# ML estimates for known or invented materials

SrNi2Ge (space group P63/mmc); ML-r2SCAN+rVV10; bulk modulus: 82 GPa
calcium zinc sulfide CaZnS₂ (space group Cm, #8), antisite Zn on the S sublattice, at the allowed chemical potentials that minimize its formation energy; ML-r2SCAN+rVV10 with HSE06 band edges (remark: further charges may be stable); formation energy with Fermi level in mid gap: 2.12 eV
lutetium yttrium cobalt carbide LuYCo₂C₂ (space group Pmmm, #47), (1 0 2) surface; ML-r2SCAN meta-GGA; surface energy: 1.93 J/m²
ZrTiAgN (space group Pm), (201) surface; ML-DFT (PBEsol); surface energy: 1.75 J/m²